Predictions of a model fitted to DFT for known or invented materials (not calculations):

At the ML-r²SCAN level, tetragonal MgSc4Ge5 [P4/mmm] shows an interband imaginary permittivity ε″ at 1.5 eV of 22. At the ML-r²SCAN+rVV10 with HSE06 band edges level, a manganese-on-magnesium substitution (Mn_Mg) in trigonal Mg2SSe [P3m1] (Δμ at the growth limit of lowest defect ΔHf) (remark: further charges may be stable) shows a formation energy in the +2 charge state with the Fermi level at the valence band maximum of -0.4 eV. According to ML-r²SCAN+rVV10, Ni3Se4 [C2/m] has a spectral reflectance R(λ) at 633 nm of 63 %. According to ML-r²SCAN, BaGe3 [P63/mmc] has a largest phonon band gap of 18 cm-1. At the ML-r²SCAN level, Ni12Al3Sn [P4/mmm] shows a negative ratio of transverse to axial strain of 0.29. At the ML-r²SCAN+rVV10 level, cubic InP(100) with a cubic GaP(110) overlayer shows a shortest interatomic distance across the interface of 2.3 angstrom. At the ML-r²SCAN level, orthorhombic Fe2Co6Re4SiMo9 [Pma2] shows a light transmittance τv of a 10 nm layer of 12 %. According to ML-r²SCAN+U, cubic Li2V3CoO8 [Pm-3m] has a vibrational Helmholtz free energy at 200 K of 67 meV/atom.